Compound & Theory & Remark & Conduction band lineup (second layer measured from the first layer) [eV] \\
\hline
InP$_{0.375}$As$_{0.625}$/Ga$_{0.375}$Al$_{0.625}$Sb heterostructure on InP(110) & ML-HSE06 + SOC & this method failed a lab check & 0.70 \\
Zn$_{0.625}$Cd$_{0.375}$S$_{0.9375}$Te$_{0.0625}$/MgS heterostructure on GaAs(001) & ML-HSE06 + SOC & this method failed a lab check & 0.92 \\
In$_{0.8125}$Al$_{0.125}$Ga$_{0.0625}$As/Al$_{0.8125}$In$_{0.1875}$P heterostructure on In$_{0.875}$Al$_{0.125}$As(001) & ML-HSE06 + SOC & this method failed a lab check & 0.46 \\
Al$_{0.75}$In$_{0.25}$As/Al$_{0.5625}$Ga$_{0.4375}$As$_{0.375}$Sb$_{0.625}$ heterostructure on Al$_{0.5625}$Ga$_{0.4375}$Sb(001) & ML-HSE06 + SOC & this method failed a lab check & 0.25 \\